Machine-learning estimates, not calculations

monoclinic hafnium(IV) oxide in #14, Ba–N defect pair (Ba_Hf–N_i) by estimated DFT-HSE06 => pair binding energy (Fermi level at the host's own trapped hole's level, positive if bound) 0.54 eV
bixbyite In2O3 in Ia-3, vacancy of O next to interstitial vanadium (V, which isn't a vacancy) by ML-estimated DFT-HSE06 => pair binding energy ((V_O–vanadium_i)³⁺ formed from V_O²⁺ + vanadium_i⁺, positive if bound) -0.23 eV